formula & theory & remark & unrelaxed W$_{ad}$ [J/m²] \\
\hline
crystalline CdW gate on ZrO$_{2}$ & ML-r2SCAN meta-GGA & a learned potential made the glass & 1.95 \\